film of trigonal Ta2C(10-10) on cubic Si(111), coincidence cell 2 | ML-r²SCAN+rVV10 | interface dipole -0.5 eV
Na2LiAgSe2 (Ibam) | ML-r²SCAN shifted to the HSE06 gap | birefringence at long wavelengths 0.04
Rh4In5Ge4 (No. 87) | ML-r2SCAN | interband ε2 (1 eV) 37
Ca3Co4 (No. 71) | ML-r2SCAN | transverse sound speed 2.6 km/s
Ga2SiS4F2 (No. 62), 300 K | ML-r2SCAN | isochoric heat capacity 1.8 MJ/(m³ K)
Sr2Cu4AgAs3 (No. 115) | ML-r2SCAN | highest plasma frequency 3.9 eV
CrP (chromium phosphide) (No. 187) | ML-r2SCAN | elastic constant (C12) 81 GPa
RhCuZn (No. 129) | ML-r2SCAN | spin polarisation of current 22 %
Ti2HfAl (No. 225) | ML-r2SCAN | states at Fermi level 1.0 per eV per atom
DyCu4Ga8 (No. 139) | ML-r2SCAN | reflectance (550 nm) 71 %
AgVO3·H2O (No. 62) | ML-r²SCAN+rVV10 | cohesive energy 4.6 eV/atom
Co21Ir3Pt32W16 (No. 12) | ML-r2SCAN | elastic constant (C13) 184 GPa